Learned estimates of DFT results:

Calculations on InPO3 (space group Pnma) with ML-r2SCAN, without spin-orbit coupling, over all directions yield an electron band mass of 0.8 m_e.